Estimated by a model fitted to DFT

## cubic thorium mononitride (111) on rhombohedral Bi$_{4}$Se$_{3}$(0001)
estimated r2SCAN+rVV10 results
ideal work of separation: 2.8 J/m^2

## CsCl-type thorium monotelluride (100) on cubic nickel monoaluminide (110)
estimated r2SCAN+rVV10 results
ideal work of separation: 3.2 J/m^2

## rhombohedral bismuth(0001) on cubic gallium arsenide (111)B
estimated r2SCAN+rVV10 results
remark: this method failed a lab check: work of separation
ideal work of separation: 0.6 J/m^2

## 413 MAX phase AlTi$_{4}$N$_{3}$(0001) on orthorhombic yttrium orthoaluminate (110)
estimated r2SCAN+rVV10 results
remark: this method failed a lab check: work of separation
ideal work of separation: 2.3 J/m^2

## cementite-type Cr$_{3}$C(011) on pyroxene-type BiGaO$_{3}$(001)
estimated r2SCAN+rVV10 results
remark: this method failed a lab check: work of separation
ideal work of separation: 2.5 J/m^2

## monoclinic tantalum diantimonide (001) on anti-PbCl2-type cesium sulfide (101)
estimated r2SCAN+rVV10 results
remark: this method failed a lab check: work of separation
ideal work of separation: 0.6 J/m^2

## hexagonal Pt$_{2}$Si$_{3}$(0001) on orthorhombic cobalt digermanide (111)
estimated r2SCAN+rVV10 results
ideal work of separation: 2 J/m^2

## P-6m2 WC(11-20) on Fm-3m CaS(100)
estimated r2SCAN+rVV10 results
remark: this method failed a lab check: work of separation
ideal work of separation: 1.2 J/m^2